Machine-learning estimates, not calculations

According to ML-r2SCAN+rVV10, RbErO2(10-14)/cadmium cyanamide (01-12) has a work per unit area to separate the interface into two free surfaces of 0.8 J/m². According to ML-r2SCAN+rVV10, Pm-3m MgPd(111) on Fm-3m VH2(111) has a work per unit area to separate the interface into two free surfaces of 2.1 J/m². According to ML-r2SCAN+rVV10, Pm-3n Mo3Ge(100) on Fm-3m ThN(110) has a work per unit area to separate the interface into two free surfaces of 3.2 J/m². According to ML-r2SCAN+rVV10, Ti3O(0001)/Ti2InN(0001) has a work per unit area to separate the interface into two free surfaces of 4.5 J/m². According to ML-r2SCAN+rVV10, I4/mmm NbPd3(112) on P6/mmm HfB2(0001) has a work per unit area to separate the interface into two free surfaces of 5.1 J/m². According to ML-r2SCAN+rVV10, molybdenum disilicide (110)/RbTmS2(0001) (remark: this method failed a lab check: work of separation) has a work per unit area to separate the interface into two free surfaces of 0.3 J/m². At the ML-r2SCAN+rVV10 level, bismuth indate (110)/Nb2Se9(001) shows a work per unit area to separate the interface into two free surfaces of 0.6 J/m². At the ML-r2SCAN+rVV10 level, Fm-3m CdO(100) on F-43m BeS(100) shows a work per unit area to separate the interface into two free surfaces of 2 J/m². According to ML-r2SCAN+rVV10, cuprous oxide (110)/Cu2SiS3(010) has a work per unit area to separate the interface into two free surfaces of 1.1 J/m². According to ML-r2SCAN+rVV10, tantalum nitride (10-10) (P-6m2)/chromium(111) has a work per unit area to separate the interface into two free surfaces of 3.3 J/m². According to ML-r2SCAN+rVV10, YMg(100)/YPt3(100) has a work per unit area to separate the interface into two free surfaces of 4.7 J/m². According to ML-r2SCAN+rVV10, Pm-3m ScAl3(111) on R-3m Cs2O(0001) (remark: this method failed a lab check: work of separation) has a work per unit area to separate the interface into two free surfaces of 0.5 J/m².